Estimates for ideal, clean interfaces

{"compound": "Fm-3m NdTe(100)/6H SiC(0001)B", "method": "surrogate r2SCAN+rVV10", "remark": "this method failed a lab check: work of separation", "W_sep [J/m²]": 2.53}